Within ML-r²SCAN+rVV10, an Al (100) (Fm3̄m)/MnSe₃ (001) (P2₁/m) junction is found to have a shortest nearest-neighbor distance across the interface of 2.5 Å.

Within ML-PBEsol, Fe₈Hf₃ (R3̄m, no. 166) is found to have a Fermi-level spin polarization magnitude of 10 %.

Within ML-r2SCAN, Ga₂GeO₅ (R3̄m, no. 166) (calculated at 300 K) is found to have a 4ph percentage of the scattering rate of heat-carrying modes of 13.

Sc4PtGa3 (I4/mmm) was studied in ML-r2SCAN, where its minimum Drude plasma frequency over polarization directions equals 2.8 eV.

Rh₃Ag₃Sb (R3̄m, no. 166) was studied in ML-r2SCAN, where its Q_LSP (−ε′/ε″) at 633 nm equals 0.3.

GaAlSb2 (R3m) was studied in ML-r2SCAN, where its reflectance in the transparent region below the gap equals 0.31.

Within ML-r2SCAN, V₄AgIr₁₈Rh (Pbam, no. 55) is found to have an rms band velocity at the Fermi level of 3.7 ×10⁵ m/s.

Within ML-r²SCAN+rVV10, F-43m ZnTe(100) on Fd-3m C(110), fit 2 is found to have an interface dipole of -0.8 eV.